Surrogate-model predictions

compound; theory; remark; result
Ba2CaWO6 (112) (I4/m)/La2O3 (0001) (P-3m1) stack; estimated r²SCAN+rVV10; -; work of separation per unit area 1.39 J/m2
P6/mmm ThIr5(10-10) on P4/mbm Nb3B2(110); estimated r²SCAN+rVV10; -; work of separation per unit area 5.3 J/m2
AuSn (0001) (P63/mmc)/Cr3C (010) (Pnma) stack; estimated r²SCAN+rVV10; -; work of separation per unit area 3.58 J/m2
ScSi (010) (Cmcm)/Sn (100) (I41/amd) stack; estimated r²SCAN+rVV10; -; work of separation per unit area 1.7 J/m2
Hf(0001) on RuB2(210) (ruthenium diboride structure); estimated r²SCAN+rVV10; this method has passed no lab check, and failed one on pairs that react; interface separation energy 5.01 J/m2
Lu (10-10) (P63/mmc)/NiGe (101) (Pnma) stack; estimated r²SCAN+rVV10; -; work of separation per unit area 3.49 J/m2
Ir (111) (Fm-3m)/SnNb2O6 (100) (C2/c) stack; estimated r²SCAN+rVV10; this method failed a lab check: work of separation; work of separation per unit area 1.42 J/m2
Pmmn Ag3Sn(100) on P63/mmc Tl(0001); estimated r²SCAN+rVV10; -; work of separation per unit area 1.16 J/m2
P213 RhSi(110) on Fd-3m Si(110); estimated r²SCAN+rVV10; this method failed a lab check: work of separation; work of separation per unit area 2.31 J/m2
ZrGe2 (010) (Cmcm)/ZnAl2Se4 (100) (I-4) stack; estimated r²SCAN+rVV10; this method failed a lab check: work of separation; work of separation per unit area 1.01 J/m2
Cr3C2 (001) (Pnma)/LaRu2 (110) (Fd-3m) stack; estimated r²SCAN+rVV10; -; work of separation per unit area 4.32 J/m2
Cmcm ZrSi2(021) on Im-3m Ta(110); estimated r²SCAN+rVV10; -; work of separation per unit area 3.86 J/m2